Na3Ag2IrO6 (C2/m) by ML-r2SCAN -> plasma frequency 1.23 eV
SrNi₂RhGa₄ (R-3m, no. 166) by ML-r2SCAN -> plasma frequency 4.38 eV
Ca₄Pt₃Ag (R-3m, no. 166) by ML-r2SCAN -> plasma frequency 4.69 eV
τ-Ni₂₁Al₂B₆ by ML-r2SCAN -> plasma frequency 2.87 eV
BaPd₄Al₈ (I4/mmm, no. 139) by ML-r2SCAN -> plasma frequency 4.26 eV
Fe₄ZnC (C2/c, no. 15) by ML-r2SCAN -> plasma frequency 3.02 eV
TiPtCuZn (F-43m, no. 216) by ML-r2SCAN -> plasma frequency 3.98 eV
ordered Zr₀.₅Ti₀.₅Cu₂ (P4/mmm, no. 123) by ML-r2SCAN -> plasma frequency 2.71 eV